# Output of a DFT surrogate for real and hypothetical materials (not simulated directly)

| Compound | Method | Remark | Vth change [V] |
|---|---|---|---|
| amorphous SiO2/HfO2 with a mixed-oxide dipole layer (50% Po, 50% Ra) | ML-r2SCAN | a learned potential made the glass; this method failed a lab check; the HfO2 is largely crystalline | -1.317 |
| amorphous SiO2/HfO2 with a mixed-oxide dipole layer (75% Nb, 25% Tl) | ML-r2SCAN | a learned potential made the glass; this method failed a lab check; the HfO2 is largely crystalline | -0.426 |
| amorphous SiO2/HfO2 with a mixed-oxide dipole layer (75% Pb, 25% Sc) | ML-r2SCAN | a learned potential made the glass; this method failed a lab check; the HfO2 is largely crystalline | -0.758 |
| amorphous SiO2/HfO2 with a mixed-oxide dipole layer (75% Ho, 25% V) | ML-r2SCAN | a learned potential made the glass; this method failed a lab check; the HfO2 is largely crystalline | -0.262 |
| amorphous SiO2/HfO2 with a mixed-oxide dipole layer (50% Al, 50% La) | ML-r2SCAN | a learned potential made the glass; this method failed a lab check; the HfO2 is largely crystalline | -0.351 |
| amorphous SiO2/HfO2 with an oxide layer of 75% Tb and 25% Pm | ML-r2SCAN | a learned potential made the glass; this method failed a lab check; the HfO2 is largely crystalline | -0.452 |
| amorphous SiO2/HfO2 with a mixed-oxide dipole layer (50% Pr, 50% Ta) | ML-r2SCAN | a learned potential made the glass; this method failed a lab check; the HfO2 is largely crystalline | -0.326 |
| amorphous SiO2/HfO2 with a mixed-oxide dipole layer (75% La, 25% Mo) | ML-r2SCAN | a learned potential made the glass; this method failed a lab check; the HfO2 is largely crystalline | -0.517 |
| amorphous SiO2/HfO2 with a mixed-oxide dipole layer (50% Ca, 50% Pb) | ML-r2SCAN | a learned potential made the glass; this method failed a lab check; the HfO2 is largely crystalline | -0.888 |
| amorphous SiO2/HfO2 stack with a layer of niobium oxide at a cation areal density of 3.6×10¹⁴ cm⁻² | ML-r2SCAN | a learned potential made the glass; this method failed a lab check; the HfO2 is largely crystalline | -0.238 |
| amorphous SiO2/HfO2 with an oxide layer of 50% Mo and 50% Pm | ML-r2SCAN | a learned potential made the glass; this method failed a lab check; the HfO2 is largely crystalline | -0.354 |
| amorphous SiO2/HfO2 stack with a layer of samarium oxide at a cation areal density of 3.6×10¹⁴ cm⁻² | ML-r2SCAN | a learned potential made the glass; this method failed a lab check; the HfO2 is largely crystalline | -0.492 |
| amorphous SiO2/HfO2 with an oxide layer of 75% Ta and 25% Zr | ML-r2SCAN | a learned potential made the glass; this method failed a lab check; the HfO2 is largely crystalline | -0.155 |
| amorphous SiO2/HfO2 stack with a layer of thorium oxide at a cation areal density of 3.6×10¹⁴ cm⁻² | ML-r2SCAN | a learned potential made the glass; this method failed a lab check; the HfO2 is largely crystalline | -0.413 |
| amorphous SiO2/HfO2 with a mixed-oxide dipole layer (50% Na, 50% Sr) | ML-r2SCAN | a learned potential made the glass; this method failed a lab check; the HfO2 is largely crystalline | -1.425 |